ML-r2SCAN shifted to the HSE06 gap gives MgCa₂BaSi₂O₈ (No. 147) an index of refraction for c-polarized light (589 nm) of 1.76. ML-r2SCAN shifted to the HSE06 gap gives InAlSi₃₀N₂₈O₁₉ (No. 194) an index of refraction for c-polarized light (589 nm) of 1.82.